At the ML-RPBE level, the (10-11) facet of hexagonal HgLaGe (P6<sub>3</sub>mc, #186) shows an adsorption energy of CO by RPBE of -0.69 eV.
According to ML-r2SCAN+rVV10 with HSE06 band edges, Sc on La's site in LaInSe3 (Pnma) (remark: further charges may be stable) has a transition level above valence band (0/-1) of 1.46 eV.
According to ML-DFT-r2SCAN, tetragonal In<sub>2</sub>Rh<sub>9</sub>Pt (P4/mmm, #123) has a shear modulus of 95 GPa.
According to ML-r2SCAN+rVV10, K3LaP2S8 (P21/c) has a shear modulus of 10.6 GPa.
According to ML-DFT-r2SCAN, monoclinic MgSr<sub>11</sub>Ba<sub>24</sub>O<sub>36</sub> (Pm, #6) has a bulk modulus of 75 GPa.
According to ML-r2SCAN+rVV10, orthorhombic PbY<sub>4</sub>Te<sub>3</sub> (Cmmm, #65) has a shear modulus of 34.6 GPa.
According to ML-r2SCAN with HSE06 band edges, GaN(0001) contacted by ZrRu (remark: this method failed a lab check) has an electron barrier of 0.67 eV.
According to ML-DFT-r2SCAN, a-As<sub>39</sub>Se<sub>26</sub>Ge<sub>18</sub>Sb<sub>17</sub> (remark: a learned potential made the glass) has a static dielectric constant of 19.7.
At the ML-HSE06 + spin-orbit coupling level, an In<sub>0.8125</sub>Ga<sub>0.1875</sub>As/In<sub>0.25</sub>Al<sub>0.75</sub>As<sub>0.875</sub>P<sub>0.125</sub> heterostructure on a (001) InP<sub>0.6875</sub>Sb<sub>0.3125</sub> substrate (remark: this method failed a lab check) shows an electron barrier from the first layer into the second of 0.91 eV.
According to ML-DFT-r2SCAN, the (10-11) facet of hexagonal Al<sub>3</sub>Ga<sub>2</sub>PdMg<sub>3</sub> (P-62m, #189) has a surface energy of 1.01 J/m2.
According to ML-r2SCAN with HSE06 band edges, Sb on As's site in IrAs3 (Im-3) (remark: further charges may be stable) has a transition level above valence band (0/-1) of 0.54 eV.
At the ML-r2SCAN+rVV10 level, amorphous Si83B12Ti5 oxide (remark: a learned potential made the glass) shows a Young's modulus of 58 GPa.
According to ML-DFT-r2SCAN, orthorhombic Zr<sub>2</sub>La<sub>2</sub>O<sub>7</sub> (Cmmm, #65) has an electronic permittivity by r2SCAN of 4.44.
At the ML-r2SCAN+rVV10 level, a-TeO<sub>2</sub>-PbO-BaO (25 mol% PbO and 12 mol% BaO, balance TeO<sub>2</sub>) (remark: a learned potential made the glass) shows a density of 6.17 g/cm³.
At the ML-DFT-r2SCAN level, tetragonal AuCu<sub>16</sub>B<sub>15</sub>S<sub>32</sub> (P-4, #81) shows a formation energy of -0.38 eV/atom.
At the ML-DFT-HSE06 level, Bi-site vanadium in trigonal Bi<sub>2</sub>Mg<sub>2</sub>Sr (P-3m1, #164) (remark: further charges may be stable) shows a transition level above valence band (+1/0) of 0.01 eV.